Estimates for ideal, clean interfaces

We ran ML-estimated r²SCAN+rVV10 on HfN(100) with an Y2C(10-14) overlayer and found that its work of separation W_sep is 1.98 J/m².
When FeRh(110) with an Ir(110) overlayer is calculated with ML-estimated r²SCAN+rVV10, the work of separation W_sep is 5.23 J/m².
We ran ML-estimated r²SCAN+rVV10 on I4/mmm SrGa4(101) on P63/mmc Mg(10-10) and found that its work of separation W_sep is 1.42 J/m².
When P-3m1 Ni2In3(10-10) on P6/mmm ThIr5(11-21) is calculated with ML-estimated r²SCAN+rVV10, the work of separation W_sep is 3.67 J/m².